formula, method, remark, unrelaxed work of separation [J/m²]
RuY on an a-Al₂O₃ substrate, ML-DFT (r2SCAN), a learned potential made the glass, 2.77
crystalline Ta₃YN₄ on an a-SiO₂ substrate, ML-DFT (r2SCAN), a learned potential made the glass, 1.11
TiPt on amorphous Al2O3, ML-DFT (r2SCAN), a learned potential made the glass, 2.74
crystalline TaAlC₂ on an a-Al₂O₃ substrate, ML-DFT (r2SCAN), a learned potential made the glass, 1.67
Ta₃Sb on an a-HfO₂ substrate, ML-DFT (r2SCAN), a learned potential made the glass, 1.01
"crystalline Ir₃Al on an a-Al₂O₃ substrate, interfacial oxygen 2 nm⁻²", ML-DFT (r2SCAN), a learned potential made the glass, 2.09
PbPt on an a-HfSiO₄ substrate, ML-DFT (r2SCAN), a learned potential made the glass, 0.24
Ca₃N on an a-ZrO₂ substrate, ML-DFT (r2SCAN), a learned potential made the glass, 3.21
crystalline VAlN₂ on an a-HfSiO₄ substrate, ML-DFT (r2SCAN), a learned potential made the glass, 1.44
crystalline Ta₃Pt on an a-Al₂O₃ substrate, ML-DFT (r2SCAN), a learned potential made the glass, 3.25
crystalline Al3Ta on amorphous Al2O3, ML-DFT (r2SCAN), a learned potential made the glass, 1.81
crystalline TaN on an a-HfSiO₄ substrate, ML-DFT (r2SCAN), a learned potential made the glass, 0.75
Au₃Mo on an a-Al₂O₃ substrate, ML-DFT (r2SCAN), a learned potential made the glass, 0.70
Ba3Ir on amorphous Al2O3 with 7 O/nm² between them, ML-DFT (r2SCAN), a learned potential made the glass, 2.15
Bi₃Hf on an a-HfO₂ substrate, ML-DFT (r2SCAN), a learned potential made the glass, 1.04
crystalline Ta3MoN4 on amorphous HfO2 with 2 O/nm² between them, ML-DFT (r2SCAN), a learned potential made the glass, 2.42
largely disordered AlPt on an a-HfSiO₄ substrate, ML-DFT (r2SCAN), a learned potential made the glass, 1.55
TiSi on an a-SiO₂ substrate, ML-DFT (r2SCAN), a learned potential made the glass, 1.20
FeW on an a-Al₂O₃ substrate, ML-DFT (r2SCAN), a learned potential made the glass, 2.45
TcLa on an a-HfO₂ substrate, ML-DFT (r2SCAN), a learned potential made the glass, 2.69
"crystalline Ta₃ScN₄ on an a-Al₂O₃ substrate, interfacial oxygen 2 nm⁻²", ML-DFT (r2SCAN), a learned potential made the glass, 2.55
crystalline W₃YC₄ on an a-HfO₂ substrate, ML-DFT (r2SCAN), a learned potential made the glass, 2.24
largely disordered Ti₃Tl on an a-ZrO₂ substrate, ML-DFT (r2SCAN), a learned potential made the glass, 3.71
Sc3Se on amorphous HfO2, ML-DFT (r2SCAN), a learned potential made the glass, 3.63